# Output of a DFT surrogate for real and hypothetical materials (not simulated directly)

crystal; symmetry; theory; G [GPa]
YCoMnTe5; Pbam; ML-r²SCAN+U; 21
Mg2IrSn; P42/mnm; ML-r²SCAN; 44
Bi2FeLiO12S2Zn2; Pnma; ML-r²SCAN; 38
Co15GeLa36Mg2Ru4; P2/m; ML-r²SCAN; 14
HfPaIr3; P6/mmm; ML-r²SCAN; 75
Al2As2BaO7; P-1; ML-r²SCAN; 25
InLaOSe2; P4/nmm; ML-r²SCAN; 25
Al2Bi4Ca3Cu2Pd10; P-4m2; ML-r²SCAN; 22
Cr3Ni4Ag2Si2; Immm; ML-r²SCAN; 64
Ba2MgNb2Cd3; Cmce; ML-r²SCAN; 17
GaPr6Y; P4/mmm; ML-r²SCAN; 20
HfGeS; P4/nmm; ML-r²SCAN; 89